Source of all values: a machine-learned model estimating the named method's output, not calculations or measurements. Some random noise has been added.

Modelling the Cu-Li pair (Cu_i–Li_i) in alpha-quartz silicon(IV) oxide (P3_221) with estimated HSE, one finds that the binding energy E_b for neutral defects (isolated defects minus complex) is about 1.2 eV.
If you need the film-substrate work of separation (including relaxation, with the impurity remaining on the surface where it is more stable) for an interface holding hydrogen at 3.1 atoms per nm² between W (110) and C-terminated ζ-Fe2N-type W₂C (110) (remark: not checked against measurements), estimated r²SCAN gives about 3.5 J/m2.
Note on a film of Re (0001) on monoclinic tungsten trioxide-type WO₃ (010) with chlorine at a coverage of 1/2 ML at the interface (remark: not checked against measurements): work of separation after relaxation with estimated r²SCAN is 0.0 J/m2.
Here the binding energy (positive if they attract) (between neutral defects) for the complex formed by the Pd interstitial and Zr at the Sn position (Pd<sub>i</sub>–Zr<sub>Sn</sub>) in tetragonal tin monoxide is given by estimated HSE as 0.90 eV.
Density functional theory with estimated r²SCAN puts the best-site segregation energy for one platinum atom in an interstitial position located at the Si (110)/Ti boundary (remark: an idealized interface) at -3.5 eV.
Entry for zircon-type HfSiO₄ (100) covered first with oxygen impurities at 7.7e14 cm⁻² and then with Cu (111) (remark: this method failed a lab check: a work of adhesion's change between two substrates): estimated r2SCAN+rVV10 relaxed separation energy per unit area = 1.7 J/m2.
Method: estimated r2SCAN+rVV10; property: film-substrate work of separation (including relaxation, with the impurity remaining on the surface where it is more stable); structure: a layer of In (101) on a substrate of rock salt-type NaF (001) with an amount of silicon equivalent to 1.25 ML sandwiched between them (remark: this method failed a lab check: a work of adhesion's change between two substrates); value: about 0.43 J/m2.
This section concerns an interface between Hf₄CuSi₄ and Si (001) containing substitutional gallium (remark: an idealized interface), whose bulk-to-interface segregation energy in estimated r²SCAN is -1.0 eV.
